Machine-learning estimates for materials that may not exist (not simulated directly)

We ran an ML model of a learned potential on Si$_{0.56}$Al$_{0.31}$La$_{0.13}$O$_{1.25}$N$_{0.35}$ glass and found that its density ρ is 3.26 g/cm³.
We ran ML-HSE06 on V$_{\mathrm{Al}}$ in AlNaO$_{2}$ [Pna2$_{1}$] (remark: further charges may be stable) and found that its ε(-/0) − E$_{v}$ is 2.13 eV.
When As$_{2}$OTe$_{2}$(10$\bar{1}$4) surface [R$\bar{3}$m] (from the bulk band edges) is calculated with ML-HSE06, the VBM depth below vacuum is 4.99 eV.
We ran ML-r2SCAN+rVV10 on the (21-31) surface of B2S3 [R-3] and found that its VBM depth below vacuum is 6.28 eV.
When monolayer SnSe2 on VN(100) is calculated with ML-r2SCAN+rVV10 with HSE06 band edges (remark: this method failed a lab check), the electron Schottky barrier is 0.04 eV.
When an orthorhombic Cs$_{2}$S$_{3}$(110)/cubic InP(110) junction is calculated with ML-r2SCAN+rVV10 (remark: this method failed a lab check), the work per unit area to separate the interface into two free surfaces is 0.37 J/m2.
When AgCa$_{8}$Ga$_{6}$Sr$_{3}$ [R$\bar{3}$m] is calculated with ML-r2SCAN, the room-temperature resistivity is 108 μΩ cm.
When NiO$_{24}$P$_{6}$Ti$_{4}$ [R$\bar{3}$] is calculated with ML-r2SCAN+U, the formation enthalpy is -2.75 eV per atom.